Hg3Se2Br2 (No. 166) was studied in ML-r²SCAN+rVV10, where its E_coh equals 1.91 eV per atom. Within ML-r²SCAN+rVV10, Cu2Si2S5 (No. 36) is found to have an E_coh of 4.29 eV per atom. Tl2Ru3O8 (No. 12) was studied in ML-r2SCAN meta-GGA, where its E_coh equals 4.51 eV per atom. AlCoPdRh (I4/mmm) was studied in ML-r2SCAN meta-GGA, where its E_coh equals 4.95 eV per atom. Y4Si2F (Imma) was studied in ML-r2SCAN meta-GGA, where its E_coh equals 5.19 eV per atom. K4Hg2SiP4 (No. 36) was studied in ML-r²SCAN+rVV10, where its E_coh equals 2.65 eV per atom. Within ML-r2SCAN meta-GGA, Al2SiO5 (C2/m) is found to have an E_coh of 6.38 eV per atom. CsTlReBr6 (P-31c) was studied in ML-r²SCAN+rVV10, where its E_coh equals 3.10 eV per atom. Within ML-r²SCAN+rVV10, AuSn4P3 (R3m) is found to have an E_coh of 3.53 eV per atom. ZrPt2 (P6222) was studied in ML-r²SCAN+rVV10, where its E_coh equals 7.05 eV per atom. Within ML-r2SCAN meta-GGA, PtNbZn (No. 62) is found to have an E_coh of 5.08 eV per atom. Within ML-r2SCAN meta-GGA, SrMgAsF (No. 129) is found to have an E_coh of 4.11 eV per atom.